Approximate values from a learned model for real and hypothetical materials.

## bismuth cadmium selenide Bi₂CdSe₄ (Imma, orthorhombic), neutral V_Se defect, Se-rich
ML-r2SCAN+rVV10 results
E_f: 1.79 eV

## Sc-Y compound ScY (Pm3̄m, cubic), neutral V_Y defect, Y-rich
ML-DFT-r2SCAN results
E_f: 1.92 eV